Estimates for ideal, clean interfaces

P63/mmc Mo2GaC(0001) on Fd-3m HfMo2(111) by ML-r2SCAN+rVV10 -> interface separation energy 6.32 J/m^2
Pna21 BiInO3(010) on Fm-3m SrCl2(110) by ML-r2SCAN+rVV10 -> interface separation energy 0.79 J/m^2
tetragonal Cu$_2$CdSnS$_4$(001)/tetragonal SnO$_2$(100) stack by ML-r2SCAN+rVV10 -> interface separation energy 0.37 J/m^2
P-3m1 Sm2O2S(0001) on Pm-3m CsHgF3(100) by ML-r2SCAN+rVV10 -> interface separation energy 1.58 J/m^2
I4/mmm WSi2(110) on Pnma HfSi(001) by ML-r2SCAN+rVV10 -> interface separation energy 3.15 J/m^2
t-ZrO$_2$(001)/orthorhombic Ba$_2$ZnSb$_2$(010) stack by ML-r2SCAN+rVV10 -> interface separation energy 0.82 J/m^2
Fm-3m PbTe(111) on P42/mnm NiF2(100) by ML-r2SCAN+rVV10 -> interface separation energy 0.38 J/m^2
SnSe(010) [Cmcm]/scheelite ZrGeO$_4$(001) stack by ML-r2SCAN+rVV10 -> interface separation energy 0.35 J/m^2
α-Ti$_3$AlC$_2$(0001)/hexagonal Ta$_5$N$_6$(0001) stack by ML-r2SCAN+rVV10 -> interface separation energy 2.62 J/m^2
Pm-3m LaCd(100) on I-42m Ag2ZnSnS4(110) by ML-r2SCAN+rVV10 (remark: this method failed a lab check: work of separation) -> interface separation energy 3.15 J/m^2
tetragonal TaRu(110)/cubic CoSi$_2$(111) stack by ML-r2SCAN+rVV10 -> interface separation energy 4.37 J/m^2
CuPd(110) on IrO2(101) (rutile structure) by ML-r2SCAN+rVV10 (remark: this method has passed no lab check, and failed one on pairs that react) -> work of interfacial separation per unit area 2.21 J/m^2
tetragonal Pd$_4$S(001)/body-centered cubic K(100) stack by ML-r2SCAN+rVV10 -> interface separation energy 1.77 J/m^2
B2 PrCd(111)/hexagonal ScB$_2$(0001) stack by ML-r2SCAN+rVV10 -> interface separation energy 3.87 J/m^2
P63/mmc Nd(0001) on Pnnm Pd2B(110) by ML-r2SCAN+rVV10 -> interface separation energy 3 J/m^2
P-3m1 SnS2(0001) on R-3m B6As(01-12) by ML-r2SCAN+rVV10 -> interface separation energy 1.44 J/m^2
CsCl-type PrMg(100)/cubic LaAlO$_3$(100) stack by ML-r2SCAN+rVV10 (remark: this method failed a lab check: work of separation) -> interface separation energy 2.66 J/m^2
tetragonal CuAl$_2$(110)/C54 RuAl$_2$(101) stack by ML-r2SCAN+rVV10 (remark: this method failed a lab check: work of separation) -> interface separation energy 2.88 J/m^2
tetragonal CuAlS$_2$(101)/monoclinic GdNbO$_4$(110) stack by ML-r2SCAN+rVV10 -> interface separation energy 1.32 J/m^2
monoclinic Nb$_2$Se(100)/cubic Yb(111) stack by ML-r2SCAN+rVV10 -> interface separation energy 1.76 J/m^2
cubic CaF$_2$(111)/cubic Li$_2$S(111) stack by ML-r2SCAN+rVV10 -> interface separation energy 1.01 J/m^2
hexagonal Nb$_2$AlC(0001)/cubic HfB$_{12}$(111) stack by ML-r2SCAN+rVV10 -> interface separation energy 8.28 J/m^2
orthorhombic Ti$_6$Ge$_5$(110)/monoclinic ZrS$_3$(001) stack by ML-r2SCAN+rVV10 (remark: this method failed a lab check: work of separation) -> interface separation energy 2.05 J/m^2
cubic BaSnO$_3$(110)/orthorhombic Sc$_2$S$_3$(001) stack by ML-r2SCAN+rVV10 -> interface separation energy 1.79 J/m^2